Properties predicted by machine learning for real and hypothetical materials (not first-principles results):

Calculations on BeY<sub>2</sub>EuS<sub>5</sub> (Pnma) with ML-DFT-r2SCAN yield a largest atomic magnetic moment of 7 μB.
With ML-DFT-r2SCAN, we obtain for SnCuCoY (F-43m) a largest atomic magnetic moment of 1.6 μB.